Surrogate-model predictions

{"formula": "α-quartz germania", "case": "migration of the Se interstitial, +4 charge state", "xc": "ML-predicted r2SCAN", "migration barrier [eV]": 1.36}
{"formula": "hexagonal lanthana", "case": "V_La-mediated Li_La diffusion, -5 charge state", "xc": "estimated HSE06", "migration barrier [eV]": 1.18}
{"formula": "3C-silicon carbide", "case": "V_C-mediated Co_C diffusion, -1 charge state", "xc": "surrogate HSE06", "migration barrier [eV]": 4.6}
{"formula": "aluminum nitride", "case": "migration of the Te interstitial, neutral", "xc": "ML-estimated r2SCAN", "migration barrier [eV]": 1.44}
{"formula": "rhombohedral LAO", "case": "migration of the Mn interstitial, +2 charge state", "xc": "ML-estimated HSE06", "migration barrier [eV]": 1.55}
{"formula": "diamond-cubic carbon", "case": "V_C-mediated Cu_C diffusion, neutral", "xc": "ML-r2SCAN", "migration barrier [eV]": 7.63}
{"formula": "tetragonal zirconium dioxide", "case": "V_O-mediated Cl_O diffusion, +1 charge state", "xc": "ML-estimated HSE06", "migration barrier [eV]": 2.56}
{"formula": "fluorite-type calcium fluoride", "case": "migration of the Si interstitial, +2 charge state", "xc": "surrogate HSE06", "migration barrier [eV]": 1.42}
{"formula": "β-silicon nitride", "case": "migration of the P interstitial, +3 charge state", "xc": "ML-estimated HSE06", "migration barrier [eV]": 0.62}
{"formula": "zircon-type hafnium silicate", "case": "V_O-mediated As_O diffusion, +1 charge state", "xc": "estimated HSE06", "migration barrier [eV]": 2.99}
{"formula": "gallium antimonide", "case": "migration of the Ti interstitial, neutral", "xc": "surrogate r2SCAN", "migration barrier [eV]": 1.13}